Surrogate-model predictions

Pnnm CuSe2(101) on F-43m BP(100)
functional: ML-estimated r2SCAN+rVV10
remark: this method failed a lab check: work of separation
work of separation: 2.65 J/m2

Al(110) [Fm-3m] grown on Ni(111) [Fm-3m]
functional: ML-estimated r2SCAN+rVV10
work of separation: 3.57 J/m2

Li(100) [Im-3m] grown on SrHBr(001) [P4/nmm]
functional: ML-estimated r2SCAN+rVV10
remark: this method failed a lab check: work of separation
work of separation: 0.25 J/m2

SrTiO$_{3}$(100) [Pm-3m] grown on CaSnO$_{3}$(010) [Pnma]
functional: ML-estimated r2SCAN+rVV10
work of separation: 2.99 J/m2

P-3m1 CaI2(0001) on Fm-3m K2S(111)
functional: ML-estimated r2SCAN+rVV10
work of separation: 0.14 J/m2

Sr(111) on top of LaPO$_{4}$(001) (monazite structure)
functional: ML-estimated r2SCAN+rVV10
remark: this method failed a lab check: a work of adhesion's change between two substrates
work of separation: 0.88 J/m2

Sr$_{3}$SnO(100) [Pm-3m] grown on BaS(100) [Fm-3m]
functional: ML-estimated r2SCAN+rVV10
remark: this method failed a lab check: work of separation
work of separation: 0.56 J/m2

TiAl(101) on top of ThO$_{2}$(110) (fluorite structure)
functional: ML-estimated r2SCAN+rVV10
remark: this method failed a lab check: a work of adhesion's change between two substrates
work of separation: 1.35 J/m2

HfW$_{2}$(110) [Fd-3m] grown on ZrO$_{2}$(110) [Fm-3m]
functional: ML-estimated r2SCAN+rVV10
remark: this method failed a lab check: work of separation
work of separation: 2.86 J/m2

K(110) on top of NaTaO$_{3}$(010) (orthorhombic perovskite structure)
functional: ML-estimated r2SCAN+rVV10
remark: this method failed a lab check: a work of adhesion's change between two substrates
work of separation: 0.7 J/m2

AlB$_{2}$(10-12) [P6/mmm] grown on Co$_{2}$MnSn(100) [Fm-3m]
functional: ML-estimated r2SCAN+rVV10
work of separation: 4.31 J/m2

Ca(111) on top of Al$_{2}$O$_{3}$(01−12) (corundum structure)
functional: ML-estimated r2SCAN+rVV10
remark: this method failed a lab check: a work of adhesion's change between two substrates
work of separation: 1.29 J/m2

LiZn(110) [Fd-3m] grown on LaYO$_{3}$(100) [Pnma]
functional: ML-estimated r2SCAN+rVV10
remark: this method failed a lab check: work of separation
work of separation: 1.32 J/m2

AlTi$_{4}$N$_{3}$(0001) [P6$_{3}$/mmc] grown on Pt$_{2}$Si(101) [I4/mmm]
functional: ML-estimated r2SCAN+rVV10
work of separation: 4.4 J/m2

Pm-3m SrTiO3(110) on P21/m ZrSe3(101)
functional: ML-estimated r2SCAN+rVV10
work of separation: 0.44 J/m2

Fm-3m Co(110) on F-43m ScPtSb(110)
functional: ML-estimated r2SCAN+rVV10
remark: this method failed a lab check: work of separation
work of separation: 2.95 J/m2

La$_{2}$BiO$_{2}$(103) [I4/mmm] grown on MoSi$_{2}$(001) [I4/mmm]
functional: ML-estimated r2SCAN+rVV10
work of separation: 1.47 J/m2

LaH$_{2}$(111) [Fm-3m] grown on Ni$_{3}$Si(110) [Pm-3m]
functional: ML-estimated r2SCAN+rVV10
work of separation: 3.09 J/m2

Pnnm NiSb2(010) on I4/m Zr5Te4(110)
functional: ML-estimated r2SCAN+rVV10
work of separation: 1.02 J/m2

PrMg$_{2}$(111) [Fd-3m] grown on Pt$_{3}$Te$_{4}$(0001) [R-3m]
functional: ML-estimated r2SCAN+rVV10
work of separation: 1.93 J/m2

Fm-3m Ca(110) on I4/mmm TaNi2(110)
functional: ML-estimated r2SCAN+rVV10
work of separation: 2.28 J/m2

Ir(100) [Fm-3m] grown on Ti$_{2}$N(110) [P4$_{2}$/mnm]
functional: ML-estimated r2SCAN+rVV10
work of separation: 6.1 J/m2

V$_{6}$C$_{5}$(0001) [P3$_{1}$12] grown on LiPb(10-11) [R-3m]
functional: ML-estimated r2SCAN+rVV10
work of separation: 1.74 J/m2

K$_{2}$SO$_{4}$(001) [Pnma] grown on LaTaO$_{4}$(001) [P2$_{1}$/c]
functional: ML-estimated r2SCAN+rVV10
work of separation: 0.85 J/m2